Machine-learning estimates, not calculations

| crystal | space group | case | functional | remark | result |
|---|---|---|---|---|---|
| anatase TiO2 | I41/amd | Nb on Ti's site next to Se on O's site | surrogate HSE06 | shallow levels aren't counted | E_CBM - E(3+/+) 1.85 eV |
| m-ZrO2 | - | Li_i-Sr_Zr | estimated HSE06 | - | binding energy of the complex (Sr_Zr^× + Li_i^• -> (Sr_Zr–Li_i)^•, energy cost of separating the pair) 0.34 eV |
| α-quartz SiO2 | - | Sr_Si-Li_Si | ML-predicted HSE06 | - | binding energy of the complex (Li_Si^× + Sr_Si^× -> (Li_Si–Sr_Si)^×, energy cost of separating the pair) 4.35 eV |
| ZnS | F-43m | Ga migration by the interstitial mechanism, zinc-blende, charge +3 | ML-r²SCAN | - | migration barrier 1.34 eV |
| diamond-cubic Ge | - | interstitial Ta (Ta_i) diffusion, +1 charge state | ML-predicted r²SCAN | - | migration barrier 1.57 eV |
| hexagonal GaN | - | K_i-H_i | surrogate HSE06 | - | binding energy of the complex (E_F at midgap, energy cost of separating the pair) -0.13 eV |
| zincblende CdTe | - | interstitial Mn (Mn_i) diffusion, +3 charge state | ML-predicted HSE06 | - | migration barrier 0.75 eV |
| HfZrO4 | Pc | Fe on Hf's site next to interstitial H, an ordered alloy | estimated HSE06 | - | binding energy of the complex (Fe_Hf′′′ + H_i′ -> (Fe_Hf–H_i)′′′′, energy cost of separating the pair) -0.02 eV |
| cubic diamond (C) | - | H_i-P_C | estimated HSE06 | shallow levels aren't counted | E(+/0) - E_VBM 2.22 eV |
| rocksalt MgO | - | Hf_Mg-B_Mg | ML-predicted HSE06 | shallow levels aren't counted | E(2+/+) - E_VBM 4.79 eV |
| zincblende GaP | - | Va_P-Mg_Ga | ML-HSE06 | - | binding energy of the complex (E_F at the CBM, energy cost of separating the pair) -0.14 eV |
| α-quartz GeO2 | P3121 | Al on Ge's site next to C on O's site | ML-estimated HSE06 | - | binding energy of the complex (Al_Ge^• + C_O^••• -> (Al_Ge–C_O)^••••, energy cost of separating the pair) 4.21 eV |